A fitted model's guesses for real and hypothetical materials.

| crystal | space group | system | theory | remark | result |
|---|---|---|---|---|---|
| amorphous Nb33Zr33La20Bi14 oxide | - | - | ML-r2SCAN+rVV10 | a learned potential made the glass | Young's modulus 90 GPa |
| monoclinic Au3P7Sn | P21/m | O at the P position | ML-HSE06 | further charges may be stable | transition level above valence band (0/-1) 0.28 eV |
| Ca2RhCu | Amm2 | (102) surface | ML-r2SCAN | - | work function 3.01 eV |
| orthorhombic O4Rb3 | Fdd2 | - | ML-r2SCAN | - | bulk modulus 22.5 GPa |
| a-Se0.55Si0.19As0.18Ge0.08 | - | - | ML-r2SCAN+D3 | a learned potential made the glass | formation energy -0.22 eV/atom |
| orthorhombic Gd3O19Sb4Y3 | Cmcm | - | ML-r2SCAN | - | hole mass 2.32 m_e |
| monoclinic HfO2(11-1)/rhombohedral Ba2PCl(10-14) | - | - | ML-r2SCAN+rVV10 with HSE06 band edges | - | valence offset (film less substrate) -3.14 eV |
| V8Ga5Ru3Rh4 | R3 | (01-15) surface | ML-r2SCAN | - | work function 4.35 eV |
| amorphous Si50K30Ta20 oxide | - | - | ML-r2SCAN+rVV10 | a learned potential made the glass | formation energy -2.87 eV/atom |
| trigonal SrMg2Sb2(10-11)/tetragonal GeO2(100) | - | - | ML-r2SCAN+rVV10 with HSE06 band edges | - | valence offset (film less substrate) 4.00 eV |
| hexagonal FeNi4Ru3Si4 | P63/mmc | - | ML-r2SCAN | - | estimated band gap 0.00 eV |
| monoclinic MgNa4S8Sb2Ti | C2/m | - | ML-HSE06 | - | estimated band gap 1.12 eV |
| Sb(01-12)/single-layer GaTe | - | - | ML-r2SCAN+rVV10 with HSE06 band edges | this method failed a lab check | electron barrier 0.65 eV |
| triclinic AgAuCa4Cl2O4 | P-1 | - | ML-HSE06 | - | electronic permittivity 3.75 |
| Hf3Ge2/diamond(111) | - | - | ML-r2SCAN with HSE06 band edges | this method failed a lab check | electron barrier 4.05 eV |
| tetragonal Ge2IrLaRu | I-4m2 | - | ML-r2SCAN | - | shear modulus 79 GPa |